Compound  Space group  System  Functional  Remark  Result
InGaAs<sub>2</sub> (001) covered by Ta<sub>5</sub>Si<sub>3</sub>  -  -  ML-r2SCAN with HSE06 band edges  this method failed a lab check  n-type Schottky barrier -0.03 eV
a-B<sub>0.71</sub>Hf<sub>0.23</sub>Sr<sub>0.06</sub>O<sub>1.585</sub>  -  -  ML-r2SCAN+rVV10  a learned potential made the glass  material density 4.13 g/cm^3
orthorhombic CdN<sub>4</sub>Zr<sub>6</sub>  Cmmm  -  ML-DFT-r2SCAN  -  G 100 GPa
monoclinic NaO<sub>14</sub>Si<sub>4</sub>TaW(001) surface  Pc  from the bulk band edges  ML-DFT-r2SCAN  -  E<sub>vac</sub> − E<sub>VBM</sub> 8.63 eV